Machine-learning estimates, not calculations

[ML-predicted r2SCAN] Ge (Fd-3m), interstitial Au diffusion, diamond-cubic, charge +1: migration barrier = 0.17 eV
[surrogate r2SCAN] TiC, Au_C–V_C pair, rock-salt: migration barrier = 4.58 eV
[ML-estimated HSE06] Al2O3 (R-3c), mobile interstitial Re with charge +1, corundum: hopping barrier for long-range diffusion = 3.59 eV
[estimated HSE06] wurtzite BeO, Fe_Be + V_Be complex, q = -3: migration barrier = 1.94 eV